Compound & Space group & Method & Maximum e$_{31}$,f [C/m2] \\
\hline
ScIn3Cu2Se5S & P1 & ML-r2SCAN meta-GGA & 0.302 \\
MnPdTeO6 & P312 & ML-r2SCAN+U & 0.42 \\
Sr4Ca12MgTe10Se7 & I4 & ML-r2SCAN+rVV10 and r2SCAN & 0.045 \\
Zn4Be3Hf3O12S & P-43n & ML-r2SCAN meta-GGA & 0.103 \\
ordered Zn$_{0.25}$Cd$_{0.75}$S & P-43m & ML-r2SCAN+rVV10 and r2SCAN & 0.315 \\
GaAlSe$_{3}$ (gallium aluminum selenide) & Cc & ML-r2SCAN+rVV10 and r2SCAN & 0.170 \\
Cd3TeS2 & Fdd2 & ML-r2SCAN+rVV10 and r2SCAN & 0.267 \\
KVO(SiO$_{4}$) & P2$_{1}$2$_{1}$2$_{1}$ & ML-r2SCAN+U and HSE06 & 0.180 \\
ordered In$_{0.25}$Ga$_{0.75}$Te & P6$_{3}$mc & ML-r2SCAN+rVV10 and r2SCAN & 0.039 \\
Li$_{2}$CaTiF$_{8}$ (lithium calcium titanium fluoride) & I-4 & ML-r2SCAN meta-GGA & 0.174 \\
BaCa$_2$ORaSb$_2$ & I4mm & ML-r2SCAN+rVV10 and r2SCAN & 0.38 \\
P2O5 & Cm & ML-r2SCAN meta-GGA & 0.36 \\
CaTiGe$_{2}$O$_{7}$ & C2 & ML-r2SCAN meta-GGA & 2.18 \\
Ag2ZnSiSeS3 & Cm & ML-r2SCAN meta-GGA & 0.296 \\
Mg2HgAlSe4 & I-42m & ML-r2SCAN+rVV10 and r2SCAN & 0.339 \\
NaLiCaMgP2 & P3m1 & ML-r2SCAN meta-GGA & 0.38 \\